Learned estimates of DFT results for materials that may not exist (not calculations):

ML-r²SCAN, quasi-harmonic to first order run on Mg2As2O7 (space group C2) finished: αV/3 at 300 K (r2SCAN) = 6.8 ppm/K
ML-r²SCAN, quasi-harmonic to first order run on Na2GeO3 (space group Cmc2_1) finished: αV/3 at 300 K (r2SCAN) = 16.5 ppm/K
ML-r2SCAN run on Nb6Ti5Ta6B2 (space group Immm) finished: average linear thermal expansion coefficient at 300 K = 6.6 ppm/K
ML-r²SCAN, quasi-harmonic to first order run on MnNbB8Ir3Rh3 (space group P4/mmm) finished: αV/3 at 300 K (r2SCAN) = 7.1 ppm/K
ML-r²SCAN, quasi-harmonic to first order run on Li6InN4 (space group I4/mmm) finished: αV/3 at 300 K (r2SCAN) = 22.1 ppm/K
ML-r²SCAN, quasi-harmonic to first order run on AlPd (space group P6_3/mmc) finished: αV/3 at 300 K (r2SCAN) = 10.9 ppm/K
ML-r²SCAN, quasi-harmonic to first order run on Hf8Ga8Si8Sn (space group Pmm2) finished: αV/3 at 300 K (r2SCAN) = 10.4 ppm/K
ML-r²SCAN+U run on monoclinic WCoSr2O6 finished: average linear thermal expansion coefficient at 300 K = 10.1 ppm/K
ML-r2SCAN run on RuMnLaSi2 (space group I-4m2) finished: average linear thermal expansion coefficient at 300 K = 8.7 ppm/K
ML-r²SCAN, quasi-harmonic to first order run on Ga2La2Si3 (space group C2/m) finished: αV/3 at 300 K (r2SCAN) = 11.5 ppm/K
ML-r2SCAN run on Mo3In3Nb2N9 (space group P-3m1) finished: average linear thermal expansion coefficient at 300 K = 8.1 ppm/K
ML-r²SCAN+rVV10, quasi-harmonic to first order run on MnCu2Te4 (space group Imma) finished: αV/3 at 300 K (r2SCAN) = 13.5 ppm/K
ML-r²SCAN, quasi-harmonic to first order run on NiCd2Mg2Ca2O7 (space group R-3m) finished: αV/3 at 300 K (r2SCAN) = 11.7 ppm/K
ML-r2SCAN run on IrBa4O6 (space group R-3c) finished: average linear thermal expansion coefficient at 300 K = 12.5 ppm/K
ML-r²SCAN, quasi-harmonic to first order run on Ho2MgO4 (space group Fd-3m) finished: αV/3 at 300 K (r2SCAN) = 6.8 ppm/K
ML-r²SCAN, quasi-harmonic to first order run on NbTiSc2N4 (space group P2/m) finished: αV/3 at 300 K (r2SCAN) = 7.4 ppm/K